non-crystalline S0.44Te0.32Ge0.24 | ML-r2SCAN+D3 (remark: a learned potential made the glass) | predicted band gap E_g excluding band-tail states 1.47 eV
amorphous Si94Ti6 oxynitride with 10% N | ML-HSE06 hybrid DFT (remark: a learned potential made the glass) | predicted E_g including tail states 3.94 eV
non-crystalline Se0.35Ga0.32Te0.19Cd0.14 | ML-r2SCAN+D3 (remark: a learned potential made the glass) | predicted band gap E_g excluding band-tail states 1.74 eV
non-crystalline Al0.41Mg0.33Ti0.26O1.47 | ML-HSE06 hybrid DFT (remark: a learned potential made the glass) | predicted E_g including tail states 4.53 eV
non-crystalline silicon lanthanum titanium oxynitride (Si0.47La0.46Ti0.07O1.354N0.277) | ML-r2SCAN meta-GGA (remark: a learned potential made the glass) | predicted E_g including tail states 2.97 eV
non-crystalline Si0.87Ta0.08Y0.05Ox | ML-HSE06 hybrid DFT (remark: a learned potential made the glass) | predicted E_g including tail states 5.72 eV
amorphous Ga93Sr7 oxide | ML-HSE06 hybrid DFT (remark: a learned potential made the glass) | predicted E_g including tail states 4.11 eV
non-crystalline Ge0.41S0.39Ga0.14As0.06 | ML-HSE06 hybrid DFT (remark: a learned potential made the glass) | predicted band gap E_g excluding band-tail states 1.87 eV
non-crystalline Zr0.51Si0.21Al0.21Ta0.07O1.93 | ML-r2SCAN meta-GGA (remark: a learned potential made the glass) | predicted E_g including tail states 3.95 eV
non-crystalline silicon strontium oxynitride (Si0.93Sr0.07O1.241N0.459) | ML-r2SCAN meta-GGA (remark: a learned potential made the glass) | predicted E_g including tail states 3.57 eV
non-crystalline Ge0.51S0.24Se0.18Si0.07 | ML-HSE06 hybrid DFT (remark: a learned potential made the glass) | predicted band gap E_g excluding band-tail states 1.78 eV
non-crystalline Te0.53Ge0.3Se0.17 | ML-r2SCAN+D3 (remark: a learned potential made the glass) | predicted band gap E_g excluding band-tail states 1.01 eV